# Properties predicted by machine learning for known or invented materials (not first-principles results)

- Cr<sub>3</sub>NbO<sub>7</sub>Sc<sub>5</sub> (P2): ML-r²SCAN imaginary part of the interband dielectric function at 2 eV 9.7
- La5RhZn2 (Pbam): ML-r²SCAN maximum ρλ over the transport axes 33.1 ×10⁻¹⁶ Ω m²
- C<sub>9</sub>Cs<sub>11</sub>N<sub>3</sub>O<sub>2</sub>S (P-1): ML-r2SCAN+rVV10 crystal binding energy relative to isolated atoms 4.48 eV per atom
- Al<sub>2</sub>MnRb<sub>8</sub> (C2/m): ML-r²SCAN DOS at E<sub>F</sub> with SOC 0.594 per eV per atom
- La2Ni4Sn3Pt5Au2 (Imm2): ML-r²SCAN lowest-energy plasmon 12.6 eV
- Si0.21875Ge0.78125/GaAs0.8125P0.1875 on GaAs(110): ML-HSE06+SOC predicted band gap E<sub>g</sub> of GaAs<sub>0.8125</sub>P<sub>0.1875</sub> 1.41 eV
- RbBi5S8 (P2/m): ML-r²SCAN vibrational contribution to the free energy at 600 K -201 meV atom⁻¹
- DyScAg (P-62m): ML-r²SCAN bulk modulus (K) 65 GPa